A Mn substitutional on Sr in SrZn$_{2}$As$_{2}$O$_{8}$ [P2$_{1}$/c] (Δμ at the growth limit of lowest defect ΔH$_{f}$) was studied in ML-r2SCAN with HSE06 band edges (remark: further charges may be stable), where its formation energy E$_{f}$ of the defect with charge +1 for a Fermi level at the top of the valence band equals -0.59 eV.
Within ML-r2SCAN with HSE06 band edges, a vanadium substitutional on Sc in AlScCO [P6$_{3}$mc] (Δμ at the growth limit of lowest defect ΔH$_{f}$) (remark: further charges may be stable) is found to have a formation energy E$_{f}$ of the defect with charge +1 for a Fermi level at the top of the valence band of 0.78 eV.
H in an interstitial position in BeCu$_{2}$SiSe$_{4}$ [I$\bar{4}$2m] (Δμ at the growth limit of lowest defect ΔH$_{f}$) was studied in ML-r2SCAN with HSE06 band edges (remark: further charges may be stable), where its formation energy E$_{f}$ of the defect with charge +1 for a Fermi level at the top of the valence band equals 1.44 eV.
A Co substitutional on Ta in Ta$_{2}$ZnO$_{6}$ [P4$_{2}$/mnm] (Δμ at the growth limit of lowest defect ΔH$_{f}$) was studied in ML-r2SCAN with HSE06 band edges (remark: further charges may be stable), where its formation energy E$_{f}$ of the defect with charge +1 for a Fermi level at the top of the valence band equals 1.91 eV.
Within ML-r2SCAN with HSE06 band edges, the Br vacancy in La$_{2}$TbO$_{4}$Br [P4/mmm] (Δμ at the growth limit of lowest defect ΔH$_{f}$) (remark: further charges may be stable) is found to have a formation energy E$_{f}$ of the defect with charge +1 for a Fermi level at the top of the valence band of -3.32 eV.
Within ML-r2SCAN with HSE06 band edges, an Al substitutional on Zn in Zn$_{2}$As$_{2}$O$_{7}$ [C2/c] (Δμ at the growth limit of lowest defect ΔH$_{f}$) (remark: further charges may be stable) is found to have a formation energy E$_{f}$ of the defect with charge +1 for a Fermi level at the top of the valence band of -2.31 eV.
Within ML-r2SCAN with HSE06 band edges, S on P's site in MgP2 [P43212] (in the growth that favours it most) (remark: further charges may be stable) is found to have a formation energy E$_{f}$ of the defect with charge +1 for a Fermi level at the top of the valence band of 0.80 eV.
H in an interstitial position in BaS$_{3}$ [P$\bar{4}$2$_{1}$m] (Δμ at the growth limit of lowest defect ΔH$_{f}$) was studied in ML-r2SCAN+rVV10 with HSE06 band edges (remark: further charges may be stable), where its formation energy E$_{f}$ of the defect with charge +1 for a Fermi level at the top of the valence band equals 0.65 eV.